Estimated by a model fitted to DFT

m-zirconium oxide, defect pair of Ag at the Zr position and the Na interstitial by estimated HSE06 hybrid DFT -> binding energy of the complex (Fermi energy at mid-gap, > 0 is attractive) 1.37 eV